Cu(111) on BaSO4(001) (baryte structure); ML-r2SCAN+rVV10 with HSE06 band edges; electron Schottky barrier 4.18 eV